Approximate values from a learned model for materials that may not exist.

Crystal & Symmetry & Case & Theory & Remark & Result \\
\hline
SrGa$_2$Zn$_4$ & No. 65 & - & ML-r²SCAN & - & predicted band gap 0.0 eV \\
Hg$_3$Te$_2$FBr & No. 15 & - & ML-HSE06 & - & predicted band gap 2.0 eV \\
TiAuGa & P1 & - & ML-r²SCAN & - & predicted band gap 0.0 eV \\
Y2Bi12InIrO24 & R-3 & (10-14) surface & an ML model of the study of adsorption in HSE06+D4 (starting from r2SCAN's structures) & - & adsorption energy of H2O by HSE06+D4 -1.1 eV \\
Hf2C & I4/mcm & (332) surface & ML-r²SCAN & - & work function 3.8 eV \\
ZrSi$_2$N$_4$ & No. 166 & vacancy on the silicon sublattice & ML-r2SCAN with HSE06 band edges & further charges may be stable & transition level above valence band (+1/0) 0.9 eV \\
Rb$_2$YbMgBi$_2$ & No. 115 & - & ML-r2SCAN+rVV10 & - & hole mass 24 m_e \\
Li4W5S20 & P1 & - & ML-HSE06 & - & predicted band gap 2.3 eV \\
TcP$_3$(100) (Pnma)/BaCl$_2$(001) (Pnma) & - & - & ML-r2SCAN+rVV10 with HSE06 band edges & - & valence offset (film less substrate) 2.5 eV \\
CsSrICl$_2$ & No. 15 & (001) slab & ML-r²SCAN & - & ionization energy 6.4 eV \\
LaGa$_x$Lu$_{1-x}$O$_3$ (x = 0.5)/KTa$_x$Sb$_{1-x}$O$_3$ (x = 0.75), strained to Ba$_{0.5}$Ca$_{0.5}$TiO$_3$ (001) & - & - & an ML model of a dielectric-dependent hybrid + SOC & this method failed a lab check & electron barrier from the first layer into the second -3.1 eV \\
HfZr$_3$Ge$_2$C$_2$ & No. 63 & - & ML-r²SCAN & - & bulk modulus 158 GPa \\
Sr$_4$Ag$_2$O & No. 11 & (011) slab & an ML model of the study of adsorption in HSE06 (starting from r2SCAN's structures) & - & adsorption energy of NH3 by HSE06 -0.7 eV \\
Ca(H$_2$TeO$_4$)$_2$(HTeO$_4$)$_2$ & No. 2 & (001) slab, from the bulk band edges & ML-HSE06 & - & ionization energy 8.3 eV \\
Ag$_4$SnSe$_5$ & No. 87 & - & ML-r2SCAN+rVV10 & - & shear modulus 25 GPa \\
AlTeS2 & R-3m & (10-110) surface & an ML model of the study of adsorption in HSE06 (starting from r2SCAN's structures) & - & adsorption energy of CO by HSE06 -0.3 eV \\